Estimates from a network trained on simulations

ML-r2SCAN meta-GGA gives Al2La3ScSi7 (space group Fmm2) a predicted band gap of 0.00 eV.